Machine-learning estimates, not calculations

The Cu(i)–Be(Si) center in alpha-quartz SiO2 (space group P3_221) was studied in surrogate HSE06, where its binding energy (positive if they attract) (Fermi level at mid-gap) equals 3.26 eV.